compound	space group	method	lowest bare plasma energy over all polarisations [eV]
Mg1 Pd3 Zn2	P4/mmm	ML-DFT (r2SCAN)	6.05
Co39 Ga1 Pd24 Pt12	P6$_{3}$mc	ML-DFT (r2SCAN)	3.55
Sn2 Zr1	I4/mmm	ML-DFT (r2SCAN)	4.37
La2Rh4TiAs3	P-4m2	ML-DFT (r2SCAN)	1.65
Al3 In1 La2 Sr4	P-4m2	ML-DFT (r2SCAN)	1.51
Ba1 Ru1 Si1 Zn2	Fm-3m	ML-DFT (r2SCAN)	3.03
Mg1 Ta1 Zn2	P4/mmm	ML-DFT (r2SCAN)	3.94
In2 Pb3 Pd1	Cmmm	ML-DFT (r2SCAN)	5.32
Cu1 Mn1 Zr2	P4/mmm	ML-DFT (r2SCAN)	3.93
In1 Pd2 Rh4 Te1	P4/mmm	ML-DFT (r2SCAN)	3.39
Ca2Ga2In	C2/m	ML-DFT (r2SCAN)	2.34
Mo1 P2 Ru1 Sc1	P1	ML-DFT (r2SCAN)	1.84